Output of a DFT surrogate (not simulated directly):

According to ML-r2SCAN, InGa<sub>21</sub>B<sub>20</sub> [#21] has a Young's modulus of elasticity of 186 GPa.